## triclinic ZnVO3F (P-1, no. 2)
ML-r2SCAN meta-GGA results
remark: without LO-TO splitting
highest zone-center phonon frequency: 963 cm⁻¹

## orthorhombic Ca2AlRhSe5 (Cmc21, no. 36)
ML-r2SCAN meta-GGA results
remark: without LO-TO splitting
highest zone-center phonon frequency: 427 cm⁻¹

## orthorhombic La15Ge4As5O38 (Pmmm, no. 47)
ML-r2SCAN meta-GGA results
remark: without LO-TO splitting
highest zone-center phonon frequency: 824 cm⁻¹

## triclinic Pr6Y2Hf4Zn3CuO24 (P-1, no. 2)
ML-r2SCAN meta-GGA results
remark: without LO-TO splitting
highest zone-center phonon frequency: 700 cm⁻¹

## tetragonal LaBiOS2 (P4/nmm, no. 129)
ML-r2SCAN meta-GGA results
remark: without LO-TO splitting
highest zone-center phonon frequency: 489 cm⁻¹

## Ca2MnZn2NiO6 (P-1)
ML-r2SCAN meta-GGA results
remark: without LO-TO splitting
highest zone-center phonon frequency: 585 cm⁻¹

## monoclinic Sr2Cr2Pb3Au3F25 (C2/m, no. 12)
ML-r2SCAN meta-GGA results
remark: without LO-TO splitting
highest zone-center phonon frequency: 636 cm⁻¹

## tetragonal Ni2CuO2Cl2 (I4/mmm, no. 139)
ML-r2SCAN meta-GGA results
remark: without LO-TO splitting
highest zone-center phonon frequency: 572 cm⁻¹

## monoclinic TbMnO(PO4) (P21/c, no. 14)
ML-r2SCAN+U results
remark: without LO-TO splitting
highest zone-center phonon frequency: 1094 cm⁻¹

## MnCeO4 (Imma)
ML-r2SCAN+U results
remark: without LO-TO splitting
highest zone-center phonon frequency: 694 cm⁻¹

## SrPb2BiAuS5 (Cm)
ML-r2SCAN meta-GGA results
remark: without LO-TO splitting
highest zone-center phonon frequency: 301 cm⁻¹

## rhombohedral BiBO3 (R3m, no. 160)
ML-r2SCAN meta-GGA results
remark: without LO-TO splitting
highest zone-center phonon frequency: 1204 cm⁻¹